Q: What does ML-r2SCAN give for Sr3Hf2ZrAu3Se9 (space group P21/m, no. 11)?
A: The predicted Eg^SOC is 0.00 eV.

Task: estimate the ML-r2SCAN result for Pd2CGa (space group Fm-3m, no. 225).
Answer: predicted Eg^SOC 0.01 eV

Q: What does ML-r2SCAN+U give for Li2NpMo2Se10 (space group P-1, no. 2)?
A: The predicted Eg^SOC is 0.86 eV.

Task: estimate the ML-HSE06 result for magnesium tin nitride (MgSnN2) (space group I-42d, no. 122).
Answer: predicted Eg^SOC 2.18 eV

Task: estimate the ML-r2SCAN result for La3GeZn (space group Cmcm, no. 63).
Answer: predicted Eg^SOC 0.00 eV

Task: estimate the ML-r2SCAN result for V2Pd5Pt (space group Pbam, no. 55).
Answer: predicted Eg^SOC 0.00 eV

Q: What does ML-HSE06 give for Cs2Na2ZrO4 (space group P-1)?
A: The predicted Eg^SOC is 4.58 eV.

Q: What does ML-r2SCAN give for PrNi4Cd (space group R3m, no. 160) (remark: 4f levels left out)?
A: The predicted Eg^SOC is 0.00 eV.